Nb3V2Rh5O20(110) (C222, no. 21), from the bulk band edges
functional: ML-r2SCAN
VBM depth below vacuum: 6.18 eV

CsLi2GaN2(103) (I4/mmm, no. 139), from the bulk band edges
functional: ML-HSE06
VBM depth below vacuum: 2.89 eV

Tl2SiF6 (Imm2), (130) surface, from the bulk band edges
functional: ML-HSE06
VBM depth below vacuum: 7.96 eV

B6AsP5(010) (C222, no. 21), from the bulk band edges
functional: ML-r2SCAN
VBM depth below vacuum: 5.39 eV